Rough figures, taken from calculations and perturbed at random

[approximate HSE06] wurtzite ZnO (P63mc), nearest-neighbour pair of interstitial Li and the Na-on-Zn substitution (remark: a level of Na_Zn may be missing): binding energy of the pair in charge state 0 = 0.74 eV